Estimated by a model fitted to DFT

| formula | theory | remark | work of separation W_sep [J/m^2] |
|---|---|---|---|
| I4/mmm TaNi2(110)/Fd-3m LiGa(111) interface | ML-predicted r2SCAN+rVV10 | - | 2.46 |
| Pm-3m YAg(110)/Fm-3m Cu(110) interface | ML-predicted r2SCAN+rVV10 | - | 3.16 |
| W(110) on Ta2Si(112) (CuAl2 structure) | ML-predicted r2SCAN+rVV10 | this method has passed no lab check, and failed one on pairs that react | 4.84 |
| P4/mmm TiAl(001) on P4/mmm MnPt(001) | ML-predicted r2SCAN+rVV10 | - | 5.05 |